# Estimates from a network trained on simulations (not first-principles results)

Task: estimate the ML-PBEsol result for the (10-2) surface of YbY4B5Ru4C2 (C2/m).
Answer: workfunction 3.53 eV

Q: What does ML-r²SCAN+rVV10 give for the (100) surface plane of BaCaZnSbAs (#36) (from the bulk band edges)?
A: The ionization potential (IP) is 3.50 eV.

Q: What does ML-r²SCAN+rVV10 give for Ge14P15Te71 glass (remark: a learned potential made the glass)?
A: The energy of formation is 0.11 eV/atom.

Q: What does ML-r²SCAN with HSE06 band edges give for an oxygen interstitial (O_i) in yttrium aluminum iridium oxide YAlIrO6 (#163) (remark: further charges may be stable)?
A: The trap level E_t − E_v (+/0) is 0.93 eV.

Q: What does ML-r²SCAN with HSE06 band edges give for a tellurium vacancy (VTe) in beryllium telluride BeTe (#160) (remark: further charges may be stable)?
A: The trap level E_t − E_v (0/-) is 1.93 eV.

Task: estimate the ML-r²SCAN+rVV10 with HSE06 band edges result for the alumina(01−12) (corundum type)/lanthanum(001) interface.
Answer: electron Schottky barrier 3.02 eV

Q: What does ML-r²SCAN on a learned potential's paths give for silicon vacancy diffusion in Pd8SiAs2 (#12) (path: the easiest)?
A: The barrier height for migration is 1.60 eV.

Task: estimate the ML-r2SCAN result for TlAl2(PO4)3 (R-3c).
Answer: formation energy -2.48 eV/atom